Formula	Method	Remark	n-type SBH [eV]
Re(10-10)/single-layer ZrSe2 junction	ML-r2SCAN+rVV10 with HSE06 band edges	this method failed a lab check	0.4
TaN(100)/single-layer ZrSe3 junction	ML-r2SCAN+rVV10 with HSE06 band edges	this method failed a lab check	0.3